Task: estimate the ML-r²SCAN result for Al6H8C17N34 (space group Amm2) (at T = 300 K).
Answer: median lifetime of heat-carrying phonons 7.8 ps